Q: What does ML-RPBE give for the (01-12) surface of Ba2Pt4Ga3Sn in R3?
A: The DFT-RPBE adsorption energy E_ads of H is -0.2 eV.

Q: What does ML-RPBE give for the (210) surface of Y2InSi2 in P4/mbm?
A: The ΔE_ads(OH) at the RPBE level is -1.4 eV.

Task: estimate the ML model of the study of adsorption in HSE06 (starting from r2SCAN+rVV10's structures) result for the (010) surface of tantalum diselenide (TaSe₂) in Ama2.
Answer: carbon adsorption energy calculated with the HSE06 hybrid functional 4.2 eV

Task: estimate the ML model of the study of adsorption in HSE06+D4 (starting from r2SCAN's structures) result for the (210) surface of Ni2IrRu in Fm-3m.
Answer: COOH adsorption energy (HSE06+D4) -1.8 eV

Q: What does ML-RPBE give for the (101) surface of SrCdGe in Pnma?
A: The DFT-RPBE adsorption energy E_ads of H is -0.2 eV.

Task: estimate the ML-RPBE result for the CoYGe₃(100) surface in I4mm.
Answer: DFT-RPBE adsorption energy E_ads of C 2.7 eV

Q: What does ML-RPBE give for the W₄CuCr₄(105) surface in Immm?
A: The DFT-RPBE adsorption energy E_ads of H is -0.7 eV.

Task: estimate the ML-RPBE result for the Ga₃Cu₂(01-11) surface in P-3m1.
Answer: ΔE_ads(OOH) at the RPBE level 3.4 eV

Task: estimate the ML-r2SCAN result for the NiFeZr₂(102) surface in Amm2.
Answer: E_ads(S) from r2SCAN -3.4 eV

Q: What does ML-RPBE give for the fcc molybdenum(111) surface?
A: The ΔE_ads(CO) at the RPBE level is -1.6 eV.

Task: estimate the ML model of the study of adsorption in HSE06+D4 (starting from r2SCAN's structures) result for the Sn₄PbBa₃O₁₂(001) surface in P4mm.
Answer: hydrogen adsorption energy E_ads at the HSE06-D4 level -0.2 eV

Task: estimate the ML model of the study of adsorption in HSE06 (starting from r2SCAN's structures) result for the AcSc₅Te₄(01-12) surface in R-3m.
Answer: hydrogen adsorption energy calculated with the HSE06 hybrid functional -1.1 eV

Task: estimate the ML-RPBE result for the (10-10) surface of Zr15WAs16 in P-3m1.
Answer: ΔE_ads(OH) at the RPBE level -1.5 eV

Task: estimate the ML-r2SCAN result for the (0001) surface of Mg4PdAg2 in R-3m.
Answer: E_ads(H) from r2SCAN -0.2 eV

Task: estimate the ML-RPBE result for the Hf₄Cu₉Ca(110) surface in I4/mcm.
Answer: DFT-RPBE adsorption energy E_ads of H -0.7 eV

Q: What does ML-RPBE give for the Sc₂AsS(0001) surface in R-3m?
A: The DFT-RPBE adsorption energy E_ads of H is -0.6 eV.